Rough figures, taken from calculations and perturbed at random

sinoite (Si2N2O), V_O–H_i by approximate HSE06 (remark: the host may rearrange around v_O–H_i(-3); at or just beyond a band edge in HSE06) => (−2/−3) thermodynamic transition level above the valence band edge 7.25 eV
molybdenite (MoS2) in P63/mmc, no. 194, Se_S–V_Mo by approximate HSE06 => binding energy E_b (neutral pair from neutral constituents, positive if bound) 0.08 eV
alpha-Al2O3, C_O–Cu_i by approximate HSE06 (remark: C_O–Cu_i(+5) can rearrange into a lower defect; C_O–Cu_i(+5) may not be converged; C_O–Cu_i(+4) may not be converged; the host may rearrange around C_O–Cu_i(+5); a level of C_O–Cu_i may be missing) => (+5/+4) thermodynamic transition level above the valence band edge 1.05 eV
orthorhombic HfO2 in Pca21, no. 29, Ta hopping between interstitial positions, polar orthorhombic, q=+2, unpaired electrons: 1 by approximate r2SCAN (remark: r2SCAN's barrier changed by +0.33 eV from the smaller supercell to the larger, so it may not be converged in the cell's size) => barrier to migration in the [0 0 1] direction 2.37 eV
CuAu-I ordered In0.5Ga0.5As in P-4m2, no. 115, C_As–Zn_Ga, alloy in an ordered configuration by approximate HSE06 => binding energy E_b (Fermi level at the conduction band minimum, positive if bound) -0.57 eV
zincblende GaAs in F-43m, no. 216, S_As–Te_As by approximate HSE06 (remark: the host may rearrange around S_As–Te_As(0)) => binding energy E_b (neutral pair from neutral constituents, positive if bound) 0.62 eV
hexagonal GaN in P63mc, no. 186, Pd hopping between interstitial positions, wurtzite, q=0 by approximate HSE06 => barrier to migration along the (0 0 1) plane 0.47 eV
cubic SiC in F-43m, no. 216, Zr hopping between interstitial positions, 3C, q=+2 by approximate r2SCAN (remark: If the spin changes on the way, to 2 unpaired electrons, the barrier in r2SCAN could be as low as 1.84 eV) => migration barrier in all three dimensions 1.45 eV
monoclinic ZrO2, Ge_Zr–Ta_Zr by approximate HSE06 => binding energy E_b (neutral pair from neutral constituents, positive if bound) 1.45 eV
zincblende GaP in F-43m, no. 216, Zn_Ga–Zn_Ga by approximate HSE06 => binding energy E_b (neutral pair from neutral constituents, positive if bound) 0.44 eV
hexagonal La2O3, F_O–O_i by approximate HSE06 (remark: the host may rearrange around F_O–O_i(0); a level of F_O(0) may be missing) => binding energy E_b (neutral pair from neutral constituents, positive if bound) 2.08 eV
monoclinic ordered Hf0.5Zr0.5O2 in Pc, no. 7, F_O–W_Hf, alloy in an ordered configuration by approximate HSE06 (remark: some electrons of F_O–W_Hf(-2) may be the host's own; some electrons of F_O–W_Hf(-5) may be the host's own; F_O–W_Hf(-5) may not be converged) => (−2/−5) thermodynamic transition level above the valence band edge 5.4 eV
rocksalt MgO, Sc_Mg by approximate HSE06 => (+1/0) thermodynamic transition level above the valence band edge 6.18 eV
beta-Si3N4 in P63/m, P on Si's site next to a vacancy of Si by approximate HSE06 (remark: the host may rearrange around P_Si–v_Si(0); the host may rearrange around P_Si–v_Si(-1); P_Si–v_Si can rearrange into a lower defect) => acceptor ionization energy (0/−1) 1.39 eV
cubic ZnTe in F-43m, no. 216, Ni hopping between interstitial positions, zinc-blende, q=0 by approximate HSE06 => migration barrier in all three dimensions 0.53 eV
α-SnO, Ga_Sn–K_Sn by approximate HSE06 => (0/−2) thermodynamic transition level above the valence band edge 0.54 eV
InGaZnO4 in P2/m, Sn on In's site next to a vacancy of Ga, an ordered alloy by approximate HSE06 => (−1/−2) thermodynamic transition level above the valence band edge 1.38 eV
2H-WSe2 in P63/mmc, vacancy of Se next to a vacancy of W by approximate HSE06 => binding energy E_b (neutral pair from neutral constituents, positive if bound) 1.39 eV
α-quartz SiO2 in P3221, no. 154, Hf_Si–Sn_Si by approximate HSE06 => binding energy E_b (Hf_Si (q = 0) + Sn_Si (q = 0) -> (Hf_Si–Sn_Si) (q = 0), positive if bound) 0.07 eV
cubic C in Fd-3m, no. 227, Mg_C–S_C by approximate HSE06 => (0/−2) thermodynamic transition level above the valence band edge 5.72 eV
beta-Ga2O3, Fe_Ga–Si_Ga by approximate HSE06 => binding energy E_b (Fe_Ga (q = -1) + Si_Ga (q = +1) -> (Fe_Ga–Si_Ga) (q = 0), positive if bound) 0.44 eV
cubic CdTe in F-43m, no. 216, Co hopping between interstitial positions, zinc-blende, q=+2, unpaired electrons: 3 by approximate r2SCAN => migration barrier in all three dimensions 0.72 eV
rutile GeO2, V_O–V_O by approximate HSE06 => binding energy E_b (Fermi level in the middle of the gap, positive if bound) 0.19 eV
zincblende BN, C_B–V_N by approximate HSE06 (remark: C_B–v_N(-2) can rearrange into a lower defect; the host may rearrange around C_B–v_N(-2); C_B–v_N can rearrange into a lower defect) => (0/−2) thermodynamic transition level below the conduction band edge 1.43 eV
Cu2O in Pn-3m, N migration by the interstitial mechanism, cuprite, charge -1 by approximate r2SCAN (remark: At the lowest form the closed shell isn't the lowest electronic state; In HSE06 the form with 2 unpaired electrons is 0.26 eV lower, and its own barrier is 1.32 eV) => migration barrier in all three dimensions 0.75 eV
cubic BAs in F-43m, no. 216, Br hopping between interstitial positions, zinc-blende, q=-1 by approximate r2SCAN => migration barrier in all three dimensions 1.3 eV
zincblende GaSb, V_Ga–H_i by approximate HSE06 => binding energy E_b (neutral pair from neutral constituents, positive if bound) 1.31 eV